Crystal & Symmetry & Functional & Result \\
\hline
cubic Fe-Cu compound Fe₃Cu & Fm3̄m, No. 225 & ML-r2SCAN meta-GGA & average linear thermal expansion coefficient at room temperature 12.8 ppm/°C \\
NbSb3O8 & Cccm & ML-r2SCAN meta-GGA & average linear thermal expansion coefficient at room temperature 5.9 ppm/°C \\
Tm3HfN4 & P4/mnc & ML-r2SCAN meta-GGA & average linear thermal expansion coefficient at room temperature 7.1 ppm/°C \\
Sc5Ga6Ge5 & P-62m & ML-r2SCAN meta-GGA & average linear thermal expansion coefficient at room temperature 16.0 ppm/°C \\
Ba3Lu4O9 & R3 & ML-r2SCAN meta-GGA & average linear thermal expansion coefficient at room temperature 8.8 ppm/°C \\
hexagonal Y₅B (yttrium boride) & P6₃/mmc, No. 194 & ML-r²SCAN, quasi-harmonic to first order & direction-averaged linear expansion coefficient αL(300 K) computed with the r2SCAN functional 9.4 ppm/°C \\
YRhAg2 & I4/mmm & ML-r2SCAN meta-GGA & average linear thermal expansion coefficient at room temperature 14.2 ppm/°C \\
cubic Ag₆MgBr₈ (silver magnesium bromide) & Fm3̄m, No. 225 & ML-r²SCAN, quasi-harmonic to first order & direction-averaged linear expansion coefficient αL(300 K) computed with the r2SCAN functional 29.1 ppm/°C \\